Estimates for ideal, clean interfaces

tetragonal CoPt(001)/tetragonal MoSi2(001) junction by ML-estimated r2SCAN+rVV10 -> work of separation 4.4 J/m²
Fm-3m Au(100) on Fdd2 Au2O3(110) by ML-estimated r2SCAN+rVV10 (remark: this method failed a lab check: work of separation) -> work of separation 2.35 J/m²